Estimates, from a fitted model

For each compound: ML-estimated Young's modulus [GPa]; ML-estimated formation enthalpy [eV/atom]; ML-estimated melting point [K]; ML-estimated highest zone-center phonon frequency [meV]
Ti0.06V0.94C: 440, -0.54, 2800, 86.7
Ti0.65Ta0.11V0.24C0.85Pd0.15: 300, -0.79, 2400, 90.7
Hf0.3Zr0.7C (Fm-3m, No. 225): 410, -1.1, 3700, 69.9
F4GdLi (I41/a, No. 88): 90, -4.0, 1100, 57.3
CrIn5Pr: 90, -0.28, 1100, 24.8
Hf0.44Mo0.56C: 440, -0.59, 3100, 88.8
Ni0.1Cu0.9 (Fm-3m): 150, -0.01, 1300, 32.6
B3O2Ti3Zr2: 340, -1.7, 2500, 87.2
Sc2V3: 80, 0.01, 1500, 35.5
AlGeSc: 140, -0.64, 1600, 42.6
Ca(NaO)2: 110, -2.2, 1700, 48.1
ZrCu2: 120, -0.17, 1300, 28.6
TiC0.09N0.91: 470, -1.7, 3100, 79.0
AsCoNaO4: 76, -1.7, 1300, 111
LaTi2Zn (Cmcm, No. 63): 78, -0.15, 1200, 27.5
Tm0.9Ho0.1: 70, -0.10, 1700, 17.4
GaHf2N: 260, -1.2, 2400, 66.6
Ho6Rh: 60, -0.35, 1400, 19.4
Nb1.3Co1.7: 240, -0.18, 1600, 40.4
Co2Ni: 220, -0.03, 1700, 33.8
CuGaHgSe3: 62, -0.45, 1100, 31.7
InNdRu2 (Pmma, No. 51): 120, -0.28, 1600, 30.3
Nd4Mn2Cd0.97Ga0.15Si3.85: 120, -0.68, 1600, 42.2
Fe3.73Ge0.27N0.86: 160, -0.07, 1300, 73.6
Ag0.85Pd0.15: 100, -0.05, 1200, 22.9
Ho2In2O21Si6Yb2: 190, -3.2, 2100, 132
VCo2B4: 420, -0.49, 2000, 110
Be0.2Zn0.8O: 150, -2.1, 2000, 91.4
BInN5Sc3Ti4: 300, -1.6, 2300, 88.1
Ni5Ir: 250, -0.01, 1700, 34.7
B2Ni: 290, -0.15, 1700, 107
Ta0.32V0.68C: 490, -0.62, 3200, 89.6